Estimates for ideal, clean interfaces

Task: estimate the estimated r2SCAN+rVV10 result for Pnma IrSi(011) on P-6m2 LiPd(0001).
Answer: work of separation (WoS) 2.8 J/m2

Task: estimate the estimated r2SCAN+rVV10 result for Fm-3m TaC(100) on Fm-3m PbTe(100) (remark: this method failed a lab check: work of separation).
Answer: work of separation (WoS) 1 J/m2